Properties predicted by machine learning for possibly hypothetical materials (not first-principles results):

When amorphous Si29.4Sr3.8Zr1.4O65.4 is calculated with ML-r²SCAN (remark: a learned potential made the glass), the static dielectric constant is 5.3.
We ran ML-r²SCAN on amorphous Zn36.8P6.3La1.8O55.2 (remark: a learned potential made the glass) and found that its static dielectric constant is 12.
When amorphous (Na2O)0.65(K2O)0.35 is calculated with ML-r²SCAN (remark: a learned potential made the glass), the static dielectric constant is 10.
We ran ML-r²SCAN on amorphous HfZrSe (atomic ratio Hf:Zr:Se = 59:21:20) (remark: a learned potential made the glass) and found that its static dielectric constant is 18.
When amorphous YSbTeSe (atomic ratio Y:Sb:Te:Se = 25:27:15:33) is calculated with ML-r²SCAN (remark: a learned potential made the glass), the static dielectric constant is 28.
When amorphous Al19.9Ta14.4O65.8 is calculated with ML-r²SCAN (remark: a learned potential made the glass), the static dielectric constant is 12.
We ran ML-r²SCAN on amorphous SnGaAs (atomic ratio Sn:Ga:As = 55:22:23) (remark: a learned potential made the glass) and found that its static dielectric constant is 26.
When amorphous Zn59Si28Sn13 oxide is calculated with ML-r²SCAN (remark: a learned potential made the glass), the static dielectric constant is 10.
We ran ML-r²SCAN on amorphous Si29.1W2.3Pb1.7O66.9 (remark: a learned potential made the glass) and found that its static dielectric constant is 4.5.
We ran ML-r²SCAN on amorphous In25.6Sn9.2Ga3.4O61.8 (remark: a learned potential made the glass) and found that its static dielectric constant is 16.
We ran ML-r²SCAN on amorphous Al32.4Mg7.2K3O57.4 (remark: a learned potential made the glass) and found that its static dielectric constant is 8.
We ran ML-r²SCAN on amorphous Sr17.6Ta15Zr4O63.3 (remark: a learned potential made the glass) and found that its static dielectric constant is 15.